Estimated by a model fitted to DFT

surrogate r2SCAN+rVV10 run on MoB2 (10-14) [R-3m] on a SnSe (010) [Cmcm] substrate (remark: this method failed a lab check: work of separation) finished: W_sep = 1.03 J m⁻²
surrogate r2SCAN+rVV10 run on Pd (111) deposited on Ti2N (101) (remark: this method has passed no lab check, and failed one on pairs that react) finished: W_sep = 4.1 J m⁻²
surrogate r2SCAN+rVV10 run on ZnS (111)A [F-43m] on a Bi2Te2Se (0001) [R-3m] substrate finished: W_sep = 0.24 J m⁻²
surrogate r2SCAN+rVV10 run on CaZnF4 (112) [I4_1/a] on a CuPN2 (110) [I-42d] substrate finished: W_sep = 1.11 J m⁻²